Surrogate-model predictions

Task: estimate the ML-predicted r²SCAN+rVV10 result for I4/mcm W5Si3(100) on Pm-3n Cr3Si(100).
Answer: work of separation 3.54 J/m²

Task: estimate the ML-predicted r²SCAN+rVV10 result for hexagonal Nb₂GaC(0001) on cubic CoSi₂(111).
Answer: work of separation 4.32 J/m²

Q: What does ML-predicted r²SCAN+rVV10 give for hexagonal Ti(10-11) on tetragonal Sr₃Ti₂O₇(001) (remark: this method failed a lab check: work of separation)?
A: The work of separation is 2.07 J/m².

Task: estimate the ML-predicted r²SCAN+rVV10 result for orthorhombic BaPd(111) on hexagonal Hf(10-10).
Answer: work of separation 2.34 J/m²

Task: estimate the ML-predicted r²SCAN+rVV10 result for cubic SrHg(110) on orthorhombic YF₃(010) (remark: this method failed a lab check: work of separation).
Answer: work of separation 0.51 J/m²

Q: What does ML-predicted r²SCAN+rVV10 give for cubic HfC(100) on tetragonal Hf₂Ge(211)?
A: The work of separation is 2.41 J/m².

Task: estimate the ML-predicted r²SCAN+rVV10 result for cubic Li₂AgSb(110) on rhombohedral RbLuS₂(10-11).
Answer: work of separation 0.49 J/m²

Task: estimate the ML-predicted r²SCAN+rVV10 result for Tl(0001) on top of CaTiO₃(001) (remark: this method failed a lab check: a work of adhesion's change between two substrates).
Answer: work of separation 0.45 J/m²

Q: What does ML-predicted r²SCAN+rVV10 give for M-LiTa₃O₈(110) on cubic RbBr(100)?
A: The work of separation is 0.27 J/m².

Task: estimate the ML-predicted r²SCAN+rVV10 result for tetragonal XeF₂(101) on pyroxene-type BiGaO₃(001).
Answer: work of separation 0.49 J/m²

Q: What does ML-predicted r²SCAN+rVV10 give for rhombohedral As(0001) on trigonal SrMg₂Sb₂(0001) (remark: this method failed a lab check: work of separation)?
A: The work of separation is 0.48 J/m².

Task: estimate the ML-predicted r²SCAN+rVV10 result for β-Mn-type Mo₃Al₂C(100) on tetragonal Ca₄Sb₂O(001) (remark: this method failed a lab check: work of separation).
Answer: work of separation 1.78 J/m²